Approximate values from a learned model for possibly hypothetical materials (not simulated directly)

| Formula | Theory | Ideal work of separation (unrelaxed) [J m-2] |
|---|---|---|
| 1L GaS in contact with TiN(110) | ML-r2SCAN+rVV10 | 1.87 |